Estimates from a network trained on simulations for known or invented materials.

| Formula | Symmetry | System | Method | Remark | Result |
|---|---|---|---|---|---|
| Zr2PdTe | P4/mmm | - | ML-r2SCAN | - | bulk elastic modulus 108 GPa |
| In$_{2}$SbSe$_{2}$ | P-3m1, no. 164 | v$_{\mathrm{In}}$ center | ML-HSE06 | further charges may be stable | trap level E$_{t}$ − E$_{v}$ (−/0) 0.05 eV |
| amorphous SiO$_{2}$/HfO$_{2}$ with a mixed-oxide dipole layer (75% Nb, 25% Ac) | - | - | ML-r2SCAN | a learned potential made the glass; this method failed a lab check; the HfO2 is largely crystalline | V$_{t}$ shift -0.288 V |
| scandium gallium oxide (ScGaO$_{3}$) | R-3c, no. 167 | (10-14) surface, from the bulk band edges | ML-HSE06 | - | ionisation energy 8.31 eV |
| Sr(111) on NaTaO3(120) (orthorhombic perovskite structure) | - | - | ML-r²SCAN+rVV10 with HSE06 band edges | - | n-SBH -0.27 eV |
| CaTaGa2RhO8 | Cmm2 | F on O's site | ML-r²SCAN with HSE06 band edges | further charges may be stable | trap level E$_{t}$ − E$_{v}$ (0/+) 2.49 eV |
| titanium tantalum silicide (TiTaSi) | P-62m, no. 189 | (10-12) surface | ML-r²SCAN+rVV10 | - | specific surface energy 2.73 J m⁻² |
| interface of β-Ga$_{1.5}$In$_{0.5}$O$_{3}$ with β-AlGaO$_{3}$, (−201) orientation, at the in-plane lattice constant of β-Ga$_{2}$O$_{3}$ | - | - | an ML model of a dielectric-dependent hybrid + SOC | this method failed a lab check | valence band offset of β-In$_{0.5}$Ga$_{1.5}$O$_{3}$ with respect to β-AlGaO$_{3}$ 0.49 eV |